hexagonal LaSCl (lanthanum sulfide chloride) (P6₃cm) by ML-r2SCAN+rVV10 → formation energy from the elements -2.67 eV per atom